# Machine-learning estimates for known or invented materials (not first-principles results)

With ML-HSE06, we obtain for Al<sub>Sb</sub> in monoclinic BaSnSb<sub>2</sub>S<sub>6</sub> in P2<sub>1</sub>/c, no. 14 (remark: further charges may be stable) a (+1/0) level relative to the valence band maximum of 0.3 eV. Calculations on Ge10H8Cu2Sb8 in P21/c with ML-r2SCAN+rVV10 yield a CBM effective mass of 0.3 m0. With ML-r2SCAN+rVV10, we obtain for Si-B-Y-Zr-O-N glass (cation ratio Si:B:Y:Zr = 28:26:24:22, N/(N+O) = 0.12) (remark: a learned potential made the glass) a formation energy of -3.0 eV per atom. With ML-r2SCAN, we obtain for Y3Au4In7 in C2/m a predicted bandgap of 0.0 eV. Calculations on monoclinic CuMn(SO<sub>4</sub>)<sub>2</sub> in P2<sub>1</sub>/c, no. 14 with ML-r2SCAN+U yield a CBM effective mass of 9 m0. Calculations on the (001) surface of tetragonal Sr<sub>2</sub>TaS<sub>4</sub> in I4/mmm, no. 139 with ML-PBEsol yield a workfunction of 3.3 eV. Calculations on Si-Al-B-Hf-O-N glass (cation ratio Si:Al:B:Hf = 71:13:10:6, N/(N+O) = 0.38) with ML-r2SCAN with HSE06's shift (remark: a learned potential made the glass; this method failed a lab check) yield a predicted Tauc-plot optical bandgap of 4.7 eV. Calculations on the Ni(100)/1L ZrSe<sub>3</sub> contact with ML-r2SCAN+rVV10 with HSE06 band edges (remark: this method failed a lab check) yield an n-type Schottky barrier of 0.2 eV. Calculations on Imma Ca3GeO(110) on Fm-3m CsF(100) with ML-r2SCAN+rVV10 with HSE06 band edges yield a band offset VBM(Ca<sub>3</sub>GeO) − VBM(CsF) of 6.7 eV. Calculations on monoclinic MgSnO<sub>2</sub>(OH)<sub>2</sub> in C2/m, no. 12 with ML-r2SCAN yield a bulk modulus B of 89 GPa. Calculations on Br on S's site in Lu2ZnS4 in Fd-3m with ML-HSE06 (remark: further charges may be stable) yield a (+1/0) level relative to the valence band maximum of 1.8 eV. Calculations on P-3m1 SrMg2Sb2(10-11) on Cmcm SnSe(010) with ML-r2SCAN+rVV10 (remark: this method failed a lab check) yield a W<sub>sep</sub> of 0.5 J/m^2. With ML-r2SCAN+rVV10, we obtain for an In(101)/Y<sub>2</sub>SiO<sub>5</sub>(001) (X2 oxyorthosilicate type) stack (remark: this method failed a lab check) a W<sub>sep</sub> of 0.7 J/m^2. With ML-r2SCAN+rVV10 with HSE06 band edges, we obtain for the ThO<sub>2</sub>(110)/MgS(100) interface, lattice match 2 a band offset VBM(ThO<sub>2</sub>) − VBM(MgS) of -2.0 eV. With an ML model of a learned potential, we obtain for Mg<sub>0.48</sub>Al<sub>0.45</sub>Ti<sub>0.04</sub>Si<sub>0.03</sub>O<sub>x</sub> glass a density of 2.9 g/cm^3. Calculations on orthorhombic Sn<sub>2</sub>Te<sub>3</sub>O<sub>8</sub> in Cmcm, no. 63 with ML-r2SCAN yield a high-frequency dielectric constant ε<sub>∞</sub> (r2SCAN) of 4.7. Calculations on monolayer WSSe (Se side down) on Al(100) with ML-r2SCAN+rVV10 yield a work of adhesion W<sub>adh</sub> for rigid separation of 0.4 J/m^2. With ML-r2SCAN, we obtain for the (01-15) surface of rhombohedral W<sub>2</sub>Mn<sub>3</sub>Si in R-3m, no. 166 a surface energy of 2.8 J/m^2. Calculations on tetragonal ScNi<sub>2</sub>In<sub>2</sub> in P4/nmm, no. 129 with ML-r2SCAN yield a formation energy from the elements of -0.3 eV per atom. With ML-r2SCAN+D3, we obtain for Ga–Si–Se glass (11 at.% Ga, 23 at.% Si and 66 at.% Se) (remark: a learned potential made the glass) a formation energy of -0.4 eV per atom. Calculations on HgIn(11-20) deposited on hexagonal InBO<sub>3</sub>(10-12) with ML-r2SCAN+rVV10 (remark: this method failed a lab check) yield a W<sub>sep</sub> of 0.9 J/m^2. Calculations on trigonal NaLiFe<sub>2</sub>As<sub>4</sub>O<sub>14</sub> in P312, no. 149 with ML-HSE06 yield an optical permittivity ε<sub>opt</sub> of 3.3. Calculations on P4/nmm WO3(001) on C2/c Y2MoO6(010) with ML-r2SCAN+rVV10 with HSE06 band edges yield a band offset VBM(WO<sub>3</sub>) − VBM(Y<sub>2</sub>MoO<sub>6</sub>) of -0.8 eV. With ML-r2SCAN+rVV10, we obtain for an isolated Hf impurity in hexagonal C in P6<sub>3</sub>/mmc, no. 194 a ΔH<sub>sol</sub> (elemental solute reference) of 5.0 eV.